Surrogate-model predictions

[ML-estimated r2SCAN+rVV10] cubic Ag(111) deposited on cubic Pd16S7(110): work of separation = 2.2 J/m²
[ML-estimated r2SCAN+rVV10] hexagonal NbAu2(11-20) deposited on cubic TiC(100): work of separation = 2.76 J/m²
[ML-estimated r2SCAN+rVV10] P4/mmm MnIr(110) on P63/mmc ZrNi3(10-10): work of separation = 4.66 J/m²
[ML-estimated r2SCAN+rVV10] Pm-3m K3OI(100) on F-43m BeTe(110): work of separation = 0.51 J/m²
[ML-estimated r2SCAN+rVV10] RhSi(110) (FeSi structure) with a Pd(111) overlayer (remark: this method has passed no lab check, and failed one on pairs that react): work of separation = 3.82 J/m²
[ML-estimated r2SCAN+rVV10] I4/m Ti4O5(100) on Immm K2PtS2(011) (remark: this method failed a lab check: work of separation): work of separation = 0.72 J/m²
[ML-estimated r2SCAN+rVV10] tetragonal Mo2B(211) deposited on hexagonal Os(0001): work of separation = 5.68 J/m²
[ML-estimated r2SCAN+rVV10] P21/c La2Si2O7(011) on Cmc21 Bi2SiO5(110): work of separation = 1.61 J/m²
[ML-estimated r2SCAN+rVV10] V-ended SrVO3(001) (cubic perovskite structure) with a Pt3Sn(111) overlayer (remark: this method has passed no lab check, and failed one on pairs that react): work of separation = 1.2 J/m²
[ML-estimated r2SCAN+rVV10] rhombohedral MgAl2Se4(0001) deposited on trigonal Ag2BaS2(0001): work of separation = 0.38 J/m²
[ML-estimated r2SCAN+rVV10] Pm-3m YbPd(111) on Pnma IrSi(010): work of separation = 3.26 J/m²
[ML-estimated r2SCAN+rVV10] hexagonal NbAu2(10-10) deposited on rhombohedral Y2C(10-14): work of separation = 3 J/m²
[ML-estimated r2SCAN+rVV10] tetragonal Ir3Si(101) deposited on cubic TiIr3(111): work of separation = 5.64 J/m²
[ML-estimated r2SCAN+rVV10] cubic KHgF3(110) deposited on SiC(110) [F-43m]: work of separation = 3.84 J/m²
[ML-estimated r2SCAN+rVV10] tetragonal TiAl3(001) deposited on cubic NdZn(110): work of separation = 2.52 J/m²
[ML-estimated r2SCAN+rVV10] cubic Co2MnGe(111) deposited on trigonal MgBr2(0001) (remark: this method failed a lab check: work of separation): work of separation = 0.45 J/m²
[ML-estimated r2SCAN+rVV10] cubic ZrRh3(100) deposited on orthorhombic NiSb2(101): work of separation = 3.29 J/m²
[ML-estimated r2SCAN+rVV10] trigonal Ta2N(10-10) deposited on cubic PrHg(111): work of separation = 2.74 J/m²
[ML-estimated r2SCAN+rVV10] SiC(100) [F-43m] deposited on trigonal BaMg2P2(0001): work of separation = 2.35 J/m²
[ML-estimated r2SCAN+rVV10] rhombohedral LaCuO3(10-14) deposited on cubic Co2MnGe(110): work of separation = 3.24 J/m²
[ML-estimated r2SCAN+rVV10] Ti2N(101) (anti-rutile structure) with an Al3Sc(111) overlayer (remark: this method has passed no lab check, and failed one on pairs that react): work of separation = 2.99 J/m²
[ML-estimated r2SCAN+rVV10] Fm-3m Co2FeAl(111) on Cmcm TiSi2(001): work of separation = 4.18 J/m²
[ML-estimated r2SCAN+rVV10] hexagonal YCu5(10-10) deposited on orthorhombic BaCu2Se2(001) (remark: this method failed a lab check: work of separation): work of separation = 2.74 J/m²
[ML-estimated r2SCAN+rVV10] cubic PtIn2(110) deposited on cubic BP(110) (remark: this method failed a lab check: work of separation): work of separation = 1.82 J/m²
[ML-estimated r2SCAN+rVV10] I4/mmm NbGa3(001) on Fm-3m ScB12(110): work of separation = 3.44 J/m²
[ML-estimated r2SCAN+rVV10] tetragonal Mo3B2(100) deposited on cubic PbS(111) (remark: this method failed a lab check: work of separation): work of separation = 1.5 J/m²
[ML-estimated r2SCAN+rVV10] LaInO3(010) (orthorhombic perovskite structure) with a CoAl(110) overlayer (remark: this method failed a lab check: a work of adhesion's change between two substrates): work of separation = 2.37 J/m²
[ML-estimated r2SCAN+rVV10] orthorhombic PtGe(001) deposited on tetragonal Cu2CdSiTe4(103) (remark: this method failed a lab check: work of separation): work of separation = 1.06 J/m²
[ML-estimated r2SCAN+rVV10] cubic Ni(100) deposited on cubic ScF3(100) (remark: this method failed a lab check: work of separation): work of separation = 0.67 J/m²
[ML-estimated r2SCAN+rVV10] cubic NaI(110) deposited on cubic La2Zr2O7(110): work of separation = 0.37 J/m²
[ML-estimated r2SCAN+rVV10] orthorhombic TiSi(210) deposited on SiO2(001) [I-42d] (remark: this method failed a lab check: work of separation): work of separation = 2.03 J/m²
[ML-estimated r2SCAN+rVV10] tetragonal Mo2N(101) deposited on rhombohedral RbTbSe2(10-14) (remark: this method failed a lab check: work of separation): work of separation = 1.8 J/m²